Within ML-r²SCAN, Ti0.73Nb0.14Ga0.07Zr0.06O2.035 glass (remark: a learned potential made the glass) is found to have a static dielectric constant of 29.
MnNiGe (P3m1, trigonal) was studied in ML-r²SCAN, where its predicted band gap equals 0.0 eV.
the c-BN(110)/Nb5Si3 interface was studied in ML-r2SCAN with HSE06 band edges (remark: this method failed a lab check), where its electron barrier equals 2.9 eV.
Within ML-r²SCAN, the (21-31) surface of Hf2Ag2N (R-3m) is found to have a surface energy of 1.4 J/m².
One rhodium and one vanadium atom with their lattice sites swapped in Rh2VO6 (P321, trigonal) (charge: 0) was studied in ML-r²SCAN, where its energy to exchange two nearby atoms equals 0.1 eV.
As33Ga1Si8Te58 glass was studied in an ML model of a learned potential, where its density equals 5.1 g/cm³.
I222 Ag2BaSnS4(001) on Pm-3m CsPbF3(100) was studied in ML-r2SCAN+rVV10 with HSE06 band edges, where its valence offset (film less substrate) equals 0.3 eV.
Within ML-r²SCAN, a LaMgPdSi2(100) slab (I-4m2, tetragonal) is found to have a surface energy of 1.3 J/m².
Within ML-r2SCAN+rVV10 with HSE06 band edges, Ga(010) on YF3(111) (β-YF3 structure) is found to have an electron barrier of 4.1 eV.
Within ML-r²SCAN, an amorphous SiO2/HfO2 stack with an oxide layer whose cations are 75% vanadium and 25% barium (remark: a learned potential made the glass; this method failed a lab check; the HfO2 is largely crystalline) is found to have a threshold shift of -0.59 V.
IrPd2Al2Bi (I4/mmm, tetragonal) was studied in ML-r²SCAN, where its plasma frequency equals 5.3 eV.
Within ML-r²SCAN, TiHg2 (Fd-3m) is found to have a shear modulus of 31 GPa.
Within ML-r2SCAN+rVV10, P4/nmm ZrSiS(001) on P-3m1 TiS2(0001) (remark: this method failed a lab check) is found to have a work of separation of 0.4 J/m².
the Ga2AsSb(110)/La3Sn7 interface was studied in ML-r2SCAN with HSE06 band edges (remark: this method failed a lab check), where its electron barrier equals 0.1 eV.
a-ZrO2 with a crystalline Zr3RuC4 metal gate was studied in ML-r²SCAN (remark: a learned potential made the glass), where its unrelaxed work of separation equals 2.4 J/m².
Within ML-r²SCAN, C4H8N2OS (P21/c, monoclinic) is found to have an electron effective mass of 4 electron masses.